We used a machine-learned model to estimate what the named method would give for every value below; these are not calculations or measurements. Some random noise has been added.

The ML-predicted r2SCAN number for the segregation energy (minimum dopant energy over interface sites minus its energy within the semiconductor) of Mg on a host lattice site located at the Si (110)/Mo3Ga boundary (remark: an idealized interface) is about -2.9 eV.
Going by ML-predicted r2SCAN, the bulk-to-interface transfer energy (dopant energy at the best interface site minus that in the semiconductor) for substitutional Be on the Si site placed at the Ga-on-Si (001) interface (remark: an idealized interface) should be about -1.0 eV.
In the ML-predicted r2SCAN description of RhSn2 on Si (001) with the Hf interstitial at the interface (remark: an idealized interface), the bulk-to-interface segregation energy is -3.0 eV.
The ML-predicted r2SCAN data give the minimum segregation energy (interface minus semiconductor interior, at the most favourable site) for S at an interstitial site at the interface of Si (001) with an overlayer of a-Si0.9Ge0.1O2 (remark: an idealized interface; a learned potential made the glass) as -1.5 eV.
ML-predicted r2SCAN segregation energy (best interface site versus semiconductor bulk, negative values favour pile-up) for a single S interstitial at the plane of contact between Zn and Si (110) (remark: an idealized interface): -3.6 eV.
